# A fitted model's guesses for materials that may not exist (not first-principles results)

Calculations on orthorhombic CuSi₂Y in Cmcm with ML-r²SCAN yield a maximum Drude plasma frequency of 4.1 eV.